Neural-network predictions for known or invented materials (not calculations).

Within ML-r²SCAN, Zr5C4O (C2/m) is found to have a formation energy of -1.43 eV per atom.
Within ML-r2SCAN+U+rVV10, NiW5O12 (C2/m, no. 12) is found to have an electron effective mass of 1.47 electron masses.
a-Sn15.3Ga9.7W7.5O67.5 was studied in ML-r2SCAN+rVV10 (remark: a learned potential made the glass), where its Young's modulus equals 95 GPa.
LaSeS (I4/mmm, no. 139) was studied in ML-r²SCAN, where its shear modulus equals 36.7 GPa.